Q: What does ML-r2SCAN give for Bi2CoTiO6 (P2_1/c)?
A: The electronic dielectric constant is 7.30.

Task: estimate the ML-r2SCANh result for Li2Zn4W4SiO16F6 (C2/m).
Answer: electronic dielectric constant 3.52